Estimates, from a fitted model

For each compound: ML-estimated band gap E_g [electron volts]; ML-estimated high-frequency dielectric constant; ML-estimated bulk modulus K [GPa]
NaAlS2 4.3 3.8 34
Dy0.15La2.85Ag0.82SnS7 (P63) 2.4 6.1 59
Bi5Cu6O4Se7 0.61 15 73
BeSiAs2 1.7 9 90
H10O4 9.3 2.1 9
In0.009Ag0.65Bi0.441I2 1.6 7.0 15
Li3SBr 4.9 3.6 33
Cu2Sn0.7Si0.3S3 1.3 8 75
Ba2NdTaO6 4.4 4.4 140
LiZnAsO4 4.9 2.8 65
Ga0.878In0.122As0.1Sb0.9 0.59 14 57
Cd0.55Hg0.45Te 0.45 10 40
Ba2MnO4 1.4 4.7 90
Rb2TiCu2O4 2.7 3.6 42
ZnW0.36Mo0.64O4 3.5 3.9 90
Sr2Tm3Al3Ge2O15 5.6 3.3 140
PW5.25Mo0.75O20 2.9 4.6 90
Li8GeSe6 2.6 4.6 33
FeLi0.96K0.04O2 2.1 5.0 140
Yb2CdAs2S7 1.8 6.5 44
Gd3SbO2.4Se0.6 1.0 9 90
Ge2OTe 0.9 13 29
Rb2GeEr4O9 4.9 3.5 110
Sr0.75Ca0.25Zn2N2 (P-3m1, trigonal) 1.7 6.5 120
ZrCa2TiSi2O10 3.8 3.6 120
YN5Si3 4.6 4.7 170
C0.95N0.05 1.8 6.0 120
In0.36Ga0.64N 2.1 5.6 170
KBa2Nb3O10 3.3 4.3 100
Sb1.91Cu0.09S3 1.5 12 28
Nd2MoSe1.92P0.08O10 3.5 4.0 75
FeBr0.1Cl1.9 3.8 3.5 25